At the ML-HSE06 + spin-orbit coupling level, Hg0.4375Cd0.5625S/In0.5625Ga0.4375As0.3125Sb0.6875 on AlAs0.1875Sb0.8125(110) (remark: this method failed a lab check) shows a CBO (In<sub>0.5625</sub>Ga<sub>0.4375</sub>As<sub>0.3125</sub>Sb<sub>0.6875</sub> relative to Hg<sub>0.4375</sub>Cd<sub>0.5625</sub>S) of 0.6 eV. At the ML-HSE06 + spin-orbit coupling level, the junction between InGaAs (37.5% In) and AlGaAs (56.25% Al), (110) orientation, at the in-plane lattice constant of GaAs (remark: this method failed a lab check) shows a CBO (Al<sub>0.5625</sub>Ga<sub>0.4375</sub>As relative to In<sub>0.375</sub>Ga<sub>0.625</sub>As) of 0.6 eV.